Values estimated by a neural network

Q: What does ML-r2SCAN give for Cu2PtIn4 [I4/mmm]?
A: The E<sub>form</sub> is -0.20 eV atom⁻¹.

Task: estimate the ML-r2SCAN+rVV10 result for single-layer GaSe contacted by Hf(0001).
Answer: unrelaxed work of separation W<sub>sep</sub> 4.26 J/m2

Q: What does ML-r2SCAN+rVV10 give for a-Ge<sub>18</sub>Se<sub>82</sub> (remark: a learned potential made the glass)?
A: The Young's modulus (Y) is 12.4 GPa.

Q: What does ML-r2SCAN with HSE06 band edges give for CoGa on top of Ge(100) (remark: this method failed a lab check)?
A: The n-type barrier height is 0.57 eV.

Task: estimate the ML model of a learned potential result for a-Ge<sub>14</sub>As<sub>18</sub>Se<sub>58</sub>S<sub>10</sub>.
Answer: specific mass 3.87 g cm⁻³

Task: estimate the ML-r2SCAN with HSE06 band edges result for a Si-site vacancy (VSi) in BeSiN<sub>2</sub> [Pbca] (at the defect's most favorable μ limit) (remark: further charges may be stable).
Answer: defect formation energy with E<sub>F</sub> halfway between the VBM and CBM 7.24 eV

Task: estimate the ML-r2SCAN+rVV10 result for single-layer HfS<sub>2</sub> contacted by NbSe<sub>2</sub>.
Answer: unrelaxed work of separation W<sub>sep</sub> 0.26 J/m2

Task: estimate the ML-r2SCAN result for Nb8P23Ag [P4/mmm].
Answer: E<sub>form</sub> -0.54 eV atom⁻¹

Task: estimate the ML model of a dielectric-dependent hybrid + SOC result for a KNbO<sub>3</sub>/Sr<sub>0.5</sub>Pb<sub>0.5</sub>Zr<sub>0.5</sub>Ge<sub>0.5</sub>O<sub>3</sub> heterostructure on SrTiO<sub>3</sub>(001) (remark: this method failed a lab check).
Answer: VBO (KNbO<sub>3</sub> relative to Sr<sub>0.5</sub>Pb<sub>0.5</sub>Zr<sub>0.5</sub>Ge<sub>0.5</sub>O<sub>3</sub>) -0.95 eV

Q: What does ML-r2SCAN+rVV10 give for amorphous Si45Sb5Te44S6 (remark: a learned potential made the glass)?
A: The E<sub>form</sub> is 0.01 eV atom⁻¹.

Q: What does ML-r2SCAN give for amorphous SiO<sub>2</sub>/HfO<sub>2</sub> with a mixed-oxide dipole layer (50% Lu, 50% Yb) (remark: a learned potential made the glass; this method failed a lab check; the HfO2 is largely crystalline)?
A: The V<sub>th</sub> shift is -0.262 V.

Task: estimate the ML model of the study of a defect (r2SCAN, against HSE06's band edges, with one trapped carrier's self-interaction removed) result for the S interstitial (S<sub>i</sub>) in Sn<sub>3</sub>GeO<sub>8</sub> [Immm] (remark: further charges may be stable).
Answer: ΔE<sub>f</sub> of the defect at midgap under optimal growth conditions for its formation 1.88 eV

Q: What does ML-r2SCAN give for Ga<sub>24</sub>TiSi<sub>5</sub>O<sub>48</sub> [P2/m]?
A: The static ε<sub>r</sub> is 12.3.

Q: What does ML-r2SCAN give for LaZn on top of BeTe(001)?
A: The interfacial energy γ is -1.32 J/m2.

Q: What does ML-r2SCAN give for Ca<sub>2</sub>ZnSnS<sub>5</sub> [Cmc2<sub>1</sub>]?
A: The high-frequency dielectric constant is 6.34.

Q: What does ML-r2SCAN give for a neutral N vacancy in Hf3O3N2 [Cmcm] (N-rich)?
A: The formation energy E<sub>f</sub> is 5.22 eV.